TaTi2V5Ni5Rh3 (I-4m2) / ML-r²SCAN / Drude plasma energy ħΩ_p 2.52 eV
Al0.6875Ga0.3125Sb/AlAs0.25Sb0.75 on InP(001) / ML-HSE06 + SOC (remark: this method failed a lab check) / conduction band offset E$_c$(AlAs$_{0.25}$Sb$_{0.75}$) − E$_c$(Al$_{0.6875}$Ga$_{0.3125}$Sb) -0.04 eV
As$_2$BaHfO$_8$ (C2/m, #12), (001) surface, from the bulk band edges / ML-HSE06 / IP 5.87 eV
c-BN(110) covered by VPt$_3$ / ML-r²SCAN with HSE06 band edges (remark: this method failed a lab check) / n-type barrier height 3.25 eV
F$_6$GeNi (P6$_3$/mmc, #194) / ML-r²SCAN+U / m$_h$* 17.5 m₀
GaSb/In$_{0.1875}$Al$_{0.0625}$Ga$_{0.75}$As interface on GaSb(001) / ML-HSE06 + SOC (remark: this method failed a lab check) / conduction band offset E$_c$(In$_{0.1875}$Al$_{0.0625}$Ga$_{0.75}$As) − E$_c$(GaSb) -0.72 eV
Pd3Hf on amorphous HfO2 / ML-r²SCAN (remark: a learned potential made the glass; this method failed a lab check) / WF_eff 4.18 eV
Zr6IrGa2 (P-62m) / ML-r²SCAN / Drude plasma energy ħΩ_p 3.58 eV
bilayer MnGeTe3 / ML-r²SCAN+rVV10 (remark: this method failed a lab check) / work of separation W$_{sep}$ 0.325 J/m²
Pt$_6$SnZn (P4/mmm, #123) / ML-r²SCAN / K$_0$ 229 GPa
Co$_3$Ga$_9$In$_{12}$Mg$_3$Ru$_8$V$_2$ (R3m, #160) / ML-r²SCAN / enthalpy of formation -0.20 eV atom⁻¹
Si(001) covered by Hf$_5$Si$_3$, with Ge segregation / ML-r²SCAN with HSE06 band edges (remark: this method failed a lab check) / n-type barrier height 0.30 eV
Ba$_7$Bi$_5$S$_{18}$Tl (C2/c, #15) / ML-r²SCAN+rVV10 (remark: without LO-TO splitting) / highest optical phonon frequency at Γ 394 cm^-1
c-BN(001) covered by TiC / ML-r²SCAN with HSE06 band edges (remark: this method failed a lab check) / n-type barrier height 2.46 eV
Li$_2$S$_3$SeSnZn (Cm, #8), (111) surface / ML-r²SCAN / γ$_{surf}$ 0.52 J/m²
calcium magnesium oxide (CaMgO$_2$) (P3$_1$21, #152), Ca$_{Mg}$ defect, under the most favorable growth conditions for the defect / ML-r²SCAN with HSE06 band edges (remark: further charges may be stable) / defect formation energy with E$_F$ halfway between the VBM and CBM 0.85 eV